Approximate values from a learned model for real and hypothetical materials (not first-principles results):

ML-r2SCAN meta-GGA run on monoclinic Na₂CaBe₈Si₂C₅ in P2₁/m, no. 11 finished: elastic shear modulus = 79 GPa
ML-r²SCAN+rVV10 run on cubic Sr₆La₂Cu₉C₂O₂₂ in Fd-3m, no. 227 finished: elastic shear modulus = 55 GPa
ML-r2SCAN meta-GGA run on tetragonal NdCo₄B₄ in P4₂/n, no. 86 finished: elastic shear modulus = 122 GPa
ML-r2SCAN meta-GGA run on hexagonal Sc₆ZnIn₂ in P-62m, no. 189 finished: elastic shear modulus = 40.0 GPa